Learned estimates of DFT results for real and hypothetical materials (not first-principles results).

Within ML-r2SCAN, titanium platinum silver germanide (Ti2Pt4AgGe3) [P-4m2] is found to have a smallest principal Drude plasma energy ħω_p of 2.3 eV.
the Sr-Co compound Sr4Co [I4/mmm] was studied in ML-r2SCAN+rVV10, where its smallest principal Drude plasma energy ħω_p equals 2.0 eV.
the Ca-Zn-Ag compound CaZnAg [P-62m] was studied in ML-r2SCAN, where its smallest principal Drude plasma energy ħω_p equals 4.6 eV.
Within ML-r2SCAN, the Sr-Y-Ag-Sn compound SrYAgSn [F-43m] is found to have a smallest principal Drude plasma energy ħω_p of 2.9 eV.